Rough figures, taken from calculations and perturbed at random.

Approximate r²SCAN (Ansatz, unrelaxed, k points: 4) electron SBH shift for As-doped a-Ti₀.₅₀(Si,Ge)0.50/Si₀.₅Ge₀.₅ contact sample 12 (dopant on Si site 1, plane 1, coordination: 2 Ge + 2 Si): about -0.57 eV.
Modelling Ti migration by the vacancy mechanism in Ru (P63/mmc, hcp, on Ru's site, paired with a vacancy of Ru) with approximate DFT-r2SCAN, one finds that the vacancy formation energy (VFE) is 2.5 eV.
[approximate r²SCAN+rVV10 with HSE06 band edges] The valence band step from the top layer to the bottom layer for Bi2Te3 on SnS (remark: unreliable, as it has next to no gap; this method failed a lab check: barrier for holes) is 0.32 eV.
According to approximate DFT-HSE06, the (2+/0) transition level below the conduction band for the N(C)-P(Si) associate in 4H-SiC equals about 1.4 eV.
Density functional theory with approximate DFT-r2SCAN puts the association energy for (Ga(Mg)–V(O)) (q = +1) formed from Ga(Mg) (q = +1) + V(O) (q = 0) (energy released on pairing) for Ga on Mg's site next to a vacancy of O in MgO (Fm-3m) at 1.31 eV.
If approximate DFT-r2SCAN is used for N on O's site next to Si on Al's site in theta-Al2O3 (C2/m), the resulting (+/0) donor level above the valence band is 0.7 eV.
At the approximate r²SCAN+rVV10 with HSE06 band edges level, the valence band step from the top layer to the bottom layer for a vertical WTe₂/PbI₂ heterostructure of monolayers (remark: this method failed a lab check: barrier for holes) is -2.4 eV.
This section concerns the Be(Al)-Si(Al) associate in w-AlN, whose (+/0) donor level above the valence band in approximate DFT-r2SCAN is about -0.3 eV.
We consider Ga migration by the vacancy mechanism in Ru (P63/mmc, hcp, on Ru's site, paired with a vacancy of Ru), for which the approximate DFT-r2SCAN impurity-vacancy binding energy (positive for attraction) is 0.37 eV.
The approximate DFT-HSE06 result for the metastable (0/-) acceptor level below the conduction band of the Si(Al) defect in theta-Al₂O₃ is 0.62 eV.
Approximate DFT-r2SCAN | diffusion of the S(Se)-V(Se) complex in zinc-blende ZnSe (doubly positive) | peak energy of the highest guest-atom jump | 1.82 eV
With exchange and correlation described by approximate DFT-r2SCAN, the (0 0 1) in-plane migration barrier for Zr migration by the interstitial mechanism in ZnO (P63mc, wurtzite, charge +4) (remark: In r2SCAN another form that isn't compact lies up to 0.4 eV below the one that the barrier counts from) is 1.2 eV.
At the approximate DFT-r2SCAN level, the segregation energy from bulk Al₀.₂₅Ga₀.₇₅As for the Al₀.₂₅Ga₀.₇₅As/GaAs(001) heterojunction with an interfacial F interstitial (0.78×10¹⁴/cm²) is 0.0 eV.
